| formula | functional | remark | Ec(β-Al1.25Ga0.75O3) - Ec(β-Al1.25In0.25Ga0.5O3) [eV] |
|---|---|---|---|
| β-Al1.25In0.25Ga0.5O3/β-Al1.25Ga0.75O3 on β-Ga2O3(001) | an ML model of a dielectric-dependent hybrid + SOC | this method failed a lab check | 0.43 |